Machine-learning estimates, not calculations

| crystal | case | functional | result |
|---|---|---|---|
| Hf0.5Zr0.5O2 in hafnia's polar orthorhombic form, with Hf and Zr in alternate (001) planes | La atom occupying a Zr site next to Na at a Hf site | surrogate HSE06 | binding energy (attraction positive) for La_Zr(-1) + Na_Hf(0) → La_Zr–Na_Hf(-1) 0.61 eV |
| wurtzite GaN | Ga on N's site next to P on N's site | ML-estimated HSE06 | E_B (neutral) 0.59 eV |